# Machine-learning estimates for known or invented materials (not first-principles results)

crystal; symmetry; case; theory; E_sol relative to the pure solute element [eV]
face-centered cubic Pd; -; gallium dissolved at low concentration; ML-r²SCAN; -2.02
Nb; P6/mmm; dilute Sb solute; ML-r²SCAN; -1.08
body-centered cubic W; -; titanium dissolved at low concentration; ML-r²SCAN; -0.75
fcc Tl; -; calcium dissolved at low concentration; ML-r²SCAN; -1.25